Values estimated by a neural network for known or invented materials (not calculations)

- Mg1 O6 Se1 Si1 (P-31c): ML-hybrid DFT (HSE06) high-frequency dielectric constant 3.3
- Pnma SrIn2O4(001) on Fd-3m Ge(110), fit 2: ML-r2SCAN+rVV10 with HSE06 band edges valence-band offset (SrIn2O4 minus Ge) -3.4 eV